Estimates for ideal, clean interfaces

[ML-predicted r2SCAN+rVV10] R-3m Bi4Se3(0001) on P6/mmm ScB2(11-20): work of separation = 1.8 J/m²